Values estimated by a neural network for real and hypothetical materials (not simulated directly).

YCoNi2Al4 (space group R-3m) was studied in ML-r²SCAN, where its longitudinal speed of sound equals 6.44 km/s.

ZrPo3SbPd14 (space group P-1) was studied in ML-r²SCAN, where its cohesive energy equals 4.10 eV atom⁻¹.

Within ML-r²SCAN, Ta3Al3Si2 (space group P-62m) is found to have a √⟨v_F²⟩ of 3.50 ×10⁵ m/s.

Mg4Ru5Al (space group P4/mmm) was studied in ML-r²SCAN, where its reflectance at a wavelength of 633 nm equals 56.7 %.

Ca2Ni(BO3)2 (space group C2/m) was studied in ML-r2SCAN+U, where its Weiss temperature θW equals -8 K.

Within ML-r2SCAN+rVV10, RbLiTeCl6 (space group P312) is found to have an estimated aV (lowest direct gap) of 0.45 eV.

Within ML-r2SCAN with spin–orbit coupling, C6H2O2B2Cl2 (space group P-1) is found to have a magnitude of the valence-band spin splitting of 0.00 meV.

Y2V5In3 (space group P4mm) was studied in ML-r2SCAN+rVV10, where its cohesive energy equals 4.29 eV atom⁻¹.

BaRhBi2 (space group I4/mmm) was studied in ML-r2SCAN+rVV10, where its −ε1/ε2 at 633 nm equals 0.39.

Within ML-r²SCAN, Ni8Zn3GeSi12 (space group Imm2) is found to have a C11 of 238 GPa.

Within ML-r²SCAN, MoFeCoGe (space group Imm2) is found to have a θ_Debye of 430 K.

Ca3AuZn8 (space group R3m) was studied in ML-r²SCAN, where its resistivity–mean free path product along the best axis equals 15.6 ×10⁻¹⁶ Ω m².

Within ML-r²SCAN, Y3Al2ZnGa4 (space group Pc) is found to have a C12 of 51 GPa.

Fe4CoSn (space group P4/mmm) was studied in ML-r²SCAN, where its vm equals 2.91 km/s.

Within ML-r²SCAN, BiInRuO6 (space group P-31c) is found to have a magnetic transition temperature from mean-field theory (MFT) of 246 K.

Within ML-r²SCAN, ZrIr (space group Cmcm) is found to have a F_vib(600 K) of -181 meV/atom.

Within ML-HSE, LiTlZnSe2 (space group P3m1) is found to have a refraction index of 2.70.

Within ML-r2SCAN+rVV10, Ca4Te2O3 (space group I4/m) is found to have a cohesive energy Ec including the spin-orbit interaction of 4.94 eV atom⁻¹.

Sr2ZnH6 (space group P-3m1) was studied in ML-r²SCAN, where its hole effective mass along c equals 0.77 mₑ.

Ru2HfIn (space group I4/mmm) was studied in ML-r²SCAN, where its shear wave velocity equals 2.72 km/s.

In4Sn2As6Pd3Au6 (space group P-3m1) was studied in ML-r²SCAN, where its solar absorptance αs (opaque) equals 32.9 %.

ScPSe4 (space group Pnna) was studied in ML-HSE, where its estimated lowest direct bandgap equals 1.92 eV.

Within ML-r2SCAN+U, GaV2O6 (space group P42nm) is found to have a VB1–VB2 splitting in the spin channel of the VBM of 0.000 eV.

Y2PtZn7 (space group P-4m2) was studied in ML-r²SCAN, where its ρλ product along the least favorable axis equals 19.0 ×10⁻¹⁶ Ω m².

Within ML-r²SCAN, PCrO4F (space group C2/m) is found to have a strongest IR peak position of 972 1/cm.

Within ML-r2SCAN+rVV10, Ni5CaS2 (space group I4/mmm) is found to have a volumetric mass density of 5.70 g/cm³.

Within ML-r2SCAN+rVV10, Ba(110) on a β-YF3-structured YF3(001) substrate (remark: this method failed a lab check) is found to have a wetting angle of 31 deg.

Within ML-r²SCAN, Ba4OBr6 (space group P4_2/nmc) is found to have an estimated aV (lowest direct gap) of -1.64 eV.

Within ML-r²SCAN, Ta4BeGeO13 (space group C2/c) is found to have a largest gap in the phonon spectrum of 26 1/cm.

Within ML-r²SCAN, Mn2N3 (space group Pbca) is found to have an E-modulus of 165 GPa.

Ca4La4Ag6IrPt (space group P4/mmm) was studied in ML-r²SCAN, where its spectral position of the reflectivity minimum equals 506 nm.

PdC10As2H8Br2Cl2 (space group P-1) was studied in ML-r2SCAN+rVV10 shifted to the HSE06 gap, where its optical anisotropy Δn (589 nm) equals 0.26.